Approximate values from a learned model for possibly hypothetical materials (not first-principles results):

## SrY<sub>2</sub>S<sub>4</sub> (space group Cc, no. 9)
ML-r2SCAN+rVV10 results
effective mass of electrons: 0.75 m0